Approximate values from a learned model (not first-principles results)

compound & space group & system & functional & remark & result \\
\hline
(0001) BeAsNiN$_3$ surface & P6$_3$/m & - & ML-r²SCAN & - & E$_{vac}$ − E$_{VBM}$ 5.05 eV \\
Cr$_3$Ga on top of AlN(000-1) & - & - & ML-r²SCAN & - & interfacial energy σ 2.80 J/m² \\
MoZnBa$_2$O$_6$ & R-3m & - & ML-HSE06 & - & heat of formation -2.36 eV/atom \\
TiRhSi & Pnma & (011) surface & ML-r²SCAN & - & E$_{surf}$ 2.34 J/m² \\
NaSbTiS3 & Pnma & Sb vacancy & ML-r²SCAN with HSE06 band edges & further charges may be stable & (0/-) CTL above the VBM 0.25 eV \\
amorphous Fe76B11Sc13 & - & - & ML-r²SCAN & a learned potential made the glass & mass density (ρ) 6.55 g/cm^3 \\
PtS homobilayer & - & - & ML-r²SCAN+rVV10 & this method failed a lab check & work of adhesion (W$_{ad}$) 0.544 J/m² \\
Sn$_4$Mn$_3$TiMgS$_{10}$ & P4/mmm & - & ML-HSE06 & - & predicted electronic band gap 0.24 eV \\
YIn on AlGaN2(0001) & - & - & ML-r²SCAN & - & interfacial energy σ 0.28 J/m² \\
CdSe/In$_{0.125}$Ga$_{0.875}$As$_{0.4375}$Sb$_{0.5625}$ heterojunction on a (001) GaSb substrate & - & - & ML-HSE06 with spin–orbit coupling & this method failed a lab check & valence band lineup (CdSe measured from In$_{0.125}$Ga$_{0.875}$As$_{0.4375}$Sb$_{0.5625}$) -1.27 eV \\
Hf$_{0.9}$Sc$_{0.1}$O$_{1.67}$N$_{0.19}$/4H-SiC interface & - & - & ML-r²SCAN with hybrid band edges & a learned potential made the glass; this method failed a lab check & conduction band offset (barrier for electrons) 0.60 eV \\
Sr$_2$K$_2$OTe$_2$ & I4/mmm & - & ML-GW (G₀W₀@HSE06) & - & predicted electronic band gap 4.24 eV \\
LiGe3P3 & Pbam & Co on Li's site & ML-HSE06 & further charges may be stable & (+/0) CTL above the VBM 0.89 eV \\
GaAl2N3 & Cc & Al vacancy, in the growth that favours it most & ML-r²SCAN with HSE06 band edges & further charges may be stable & formation energy (E$_F$ = E$_g$/2) 7.28 eV \\
Cu$_5$CoFeGa$_{12}$Sc$_{10}$ & Pm & - & ML-r²SCAN & - & modulus of rigidity 59 GPa \\
NaCHN4·H2O & Pmma & - & ML-HSE06 & - & predicted electronic band gap 5.91 eV \\
LaCa$_4$Te$_5$ & C2/m & - & ML-r²SCAN+rVV10 & - & modulus of rigidity 27.3 GPa \\
amorphous Al$_{0.54}$C$_{0.37}$Ni$_{0.09}$ (density 2.537 g/cm³) & - & - & ML-r²SCAN+rVV10 & a learned potential made the glass & Young's modulus E 194 GPa \\
PaCoGe & F-43m & (211) surface & ML-r²SCAN & - & E$_{vac}$ − E$_{VBM}$ 3.62 eV \\
(100) calcium monoaluminate surface & P2$_1$/m & - & ML-r²SCAN & - & E$_{vac}$ − E$_{VBM}$ 4.59 eV \\
Au$_5$AlMg$_2$Ca$_4$ & R-3m & - & ML-r²SCAN & - & predicted electronic band gap 0.00 eV \\
In8SbAs7 & F-43m & Sb on In's site & ML-HSE06 & further charges may be stable & (+/0) CTL above the VBM 0.32 eV \\
wolfram & - & dilute Te impurity & ML-r²SCAN & - & heat of solution with respect to the pure elemental solute 3.34 eV \\
Mg2Pd6Pt & Fmmm & - & ML-r²SCAN & - & heat of formation -0.42 eV/atom \\